Task: estimate the ML-r2SCAN result for sodium tantalum oxide (NaTa$_{2}$O$_{6}$) (space group No. 63) (remark: without LO-TO splitting).
Answer: top optical phonon 920 cm⁻¹